Output of a DFT surrogate for real and hypothetical materials:

[ML-r2SCAN+U] BiCoMn2O6 in Pca21, Bi and Co on each other's sites, charge: 0: energy to exchange two nearby atoms = 1.5 eV
[ML-DFT (r2SCAN)] Ca3Ti4Nb2Ni2N12 in #11, niobium–titanium anti-site defect pair, charge: 0: energy to exchange two nearby atoms = -0.2 eV
[ML-DFT (r2SCAN)] calcium magnesium tungstate (Ca2MgWO6) in #12, oxygen–tungsten anti-site defect pair, charge: 0: energy to exchange two nearby atoms = 11.1 eV
[ML-DFT (r2SCAN)] Y7InO12 in #15, indium–yttrium anti-site defect pair, charge: 0: energy to exchange two nearby atoms = 0.2 eV
[ML-DFT (r2SCAN)] MgSc4Al6O16 in #12, magnesium–scandium anti-site defect pair, charge: 0: energy to exchange two nearby atoms = 0.4 eV
[ML-DFT (r2SCAN)] TiInNiRh in #187, indium–titanium anti-site defect pair, charge: 0: energy to exchange two nearby atoms = 0.9 eV
[ML-DFT (r2SCAN)] silver gallium sulfide (AgGaS2) in #161, silver–gallium anti-site defect pair, charge: 0: energy to exchange two nearby atoms = 1.3 eV
[ML-DFT (r2SCAN)] dicobalt phosphide (Co2P) in #62, cobalt–phosphorus anti-site defect pair, charge: 0: energy to exchange two nearby atoms = 3.4 eV
[ML-r2SCAN+U] InMoO4 in #65, indium–molybdenum anti-site defect pair, charge: 0: energy to exchange two nearby atoms = 1.0 eV
[ML-DFT (r2SCAN)] Bi3HfNbO9 in #4, niobium–hafnium anti-site defect pair, charge: 0: energy to exchange two nearby atoms = 0.7 eV
[ML-r2SCAN+rVV10] AgCd2AlS4 in #121, aluminum–sulfur anti-site defect pair, charge: 0: energy to exchange two nearby atoms = 7.6 eV
[ML-DFT (r2SCAN)] LaRhCuSn2 in P4/nmm, La and Rh on each other's sites, charge: 0: energy to exchange two nearby atoms = 3.6 eV
[ML-DFT (r2SCAN)] Sc6Mg23 in #225, scandium–magnesium anti-site defect pair, charge: 0: energy to exchange two nearby atoms = 0.4 eV
[ML-r2SCAN+U] calcium chromite (CaCr2O4) in #213, chromium–calcium anti-site defect pair, charge: 0: energy to exchange two nearby atoms = 4.0 eV
[ML-DFT (r2SCAN)] LaIrO3 in #63, lanthanum–iridium anti-site defect pair, charge: 0: energy to exchange two nearby atoms = 4.6 eV
[ML-DFT (r2SCAN)] ZrNi4Mg in #12, magnesium–zirconium anti-site defect pair, charge: 0: energy to exchange two nearby atoms = 0.2 eV